# Machine-learning estimates for real and hypothetical materials

Y2O3/SiO2-doped GeO2 glass (9.9 mol% Y2O3 and 8.8 mol% SiO2) was studied in ML-DFT-r2SCAN (remark: a learned potential made the glass), where its static dielectric constant equals 8.5.
Within ML-DFT-r2SCAN, amorphous La52Hf48 oxynitride with 80% N (remark: a learned potential made the glass) is found to have a static dielectric constant of 25.9.
Within ML-DFT-r2SCAN, SiO2-B2O3-Al2O3 glass (25.2 mol% B2O3 and 10.9 mol% Al2O3, balance SiO2) (remark: a learned potential made the glass) is found to have a static dielectric constant of 4.01.
Within ML-DFT-r2SCAN, amorphous Hf49Ge5Se46 (remark: a learned potential made the glass) is found to have a static dielectric constant of 18.2.
TeO2-SiO2-ZrO2 glass (20 mol% SiO2 and 17 mol% ZrO2, balance TeO2) was studied in ML-DFT-r2SCAN (remark: a learned potential made the glass), where its static dielectric constant equals 15.7.
TiO2/La2O3-doped MgO glass (8.2 mol% TiO2 and 3.1 mol% La2O3) was studied in ML-DFT-r2SCAN (remark: a learned potential made the glass), where its static dielectric constant equals 12.5.
WO3-Ta2O5 glass (26.6 mol% Ta2O5, balance WO3) was studied in ML-DFT-r2SCAN (remark: a learned potential made the glass), where its static dielectric constant equals 14.3.
Within ML-DFT-r2SCAN, W38N36H26 glass (ρ = 2.273 g/cm³) (remark: a learned potential made the glass) is found to have a static dielectric constant of 14.0.
Within ML-DFT-r2SCAN, La2O3-SiO2-Sc2O3 glass (45 mol% SiO2 and 7 mol% Sc2O3, balance La2O3) (remark: a learned potential made the glass) is found to have a static dielectric constant of 18.6.
Within ML-DFT-r2SCAN, HfO2-La2O3-SiO2 glass (13.5 mol% SiO2 and 12.4 mol% La2O3, balance HfO2) (remark: a learned potential made the glass) is found to have a static dielectric constant of 18.3.
Within ML-DFT-r2SCAN, Si0.5P0.41Y0.09O0.76N0.93 glass (remark: a learned potential made the glass) is found to have a static dielectric constant of 7.8.
amorphous Al58Si42 oxynitride with 28% N was studied in ML-DFT-r2SCAN (remark: a learned potential made the glass), where its static dielectric constant equals 7.8.
HfO2-TiO2-La2O3 glass (28.4 mol% TiO2 and 9.3 mol% La2O3, balance HfO2) was studied in ML-DFT-r2SCAN (remark: a learned potential made the glass), where its static dielectric constant equals 22.1.
In0.94Y0.06O1.5 glass was studied in ML-DFT-r2SCAN (remark: a learned potential made the glass), where its static dielectric constant equals 16.2.
Within ML-DFT-r2SCAN, amorphous Si58La31Co11 oxide (remark: a learned potential made the glass) is found to have a static dielectric constant of 10.7.
Within ML-DFT-r2SCAN, amorphous Te51Hf42B7 oxynitride with 31% N (remark: a learned potential made the glass) is found to have a static dielectric constant of 19.5.
amorphous Ga17Se50Te33 was studied in ML-DFT-r2SCAN (remark: a learned potential made the glass), where its static dielectric constant equals 21.5.
Within ML-DFT-r2SCAN, SiO2-ZnO-Ga2O3 glass (41.1 mol% ZnO and 14.3 mol% Ga2O3, balance SiO2) (remark: a learned potential made the glass) is found to have a static dielectric constant of 8.1.
Within ML-DFT-r2SCAN, Si0.73Al0.21Y0.06O0.49N0.91 glass (remark: a learned potential made the glass) is found to have a static dielectric constant of 8.7.
amorphous Hf55Sr32Al8Pt5 oxide was studied in ML-DFT-r2SCAN (remark: a learned potential made the glass), where its static dielectric constant equals 15.3.
Ge53Te25Se22 glass was studied in ML-DFT-r2SCAN (remark: a learned potential made the glass), where its static dielectric constant equals 26.8.
Within ML-DFT-r2SCAN, amorphous Si66Tm34 oxynitride with 23% N (remark: a learned potential made the glass) is found to have a static dielectric constant of 9.1.
Within ML-DFT-r2SCAN, amorphous Ag12Se88 (remark: a learned potential made the glass) is found to have a static dielectric constant of 14.9.
Te40Y31Se29 glass was studied in ML-DFT-r2SCAN (remark: a learned potential made the glass), where its static dielectric constant equals 21.8.
S66Al34 glass was studied in ML-DFT-r2SCAN (remark: a learned potential made the glass), where its static dielectric constant equals 8.4.
Within ML-DFT-r2SCAN, SiO2-CaO-Y2O3-B2O3 glass (40.9 mol% CaO, 3.8 mol% Y2O3 and 3.8 mol% B2O3, balance SiO2) (remark: a learned potential made the glass) is found to have a static dielectric constant of 8.4.
Within ML-DFT-r2SCAN, S91Te7B2 glass (remark: a learned potential made the glass) is found to have a static dielectric constant of 5.85.
Within ML-DFT-r2SCAN, Zr0.75Mg0.25O0.91N0.56 glass (remark: a learned potential made the glass) is found to have a static dielectric constant of 24.8.
Within ML-DFT-r2SCAN, Si0.64Zr0.24Mg0.12O0.7N0.79 glass (remark: a learned potential made the glass) is found to have a static dielectric constant of 11.7.
Within ML-DFT-r2SCAN, amorphous Ti43Ge31Nb26 oxide (remark: a learned potential made the glass) is found to have a static dielectric constant of 16.8.
Within ML-DFT-r2SCAN, Si0.66Al0.22B0.12O0.82N0.67 glass (remark: a learned potential made the glass) is found to have a static dielectric constant of 6.54.
Within ML-DFT-r2SCAN, amorphous C62Hf38 oxide (remark: a learned potential made the glass) is found to have a static dielectric constant of 8.6.